Estimates for ideal, clean interfaces

1. RuAl<sub>2</sub>(001) (Fddd) on CaZn<sub>2</sub>As<sub>2</sub>(0001) (P-3m1): estimated r²SCAN+rVV10 work of separation 1.71 J/m²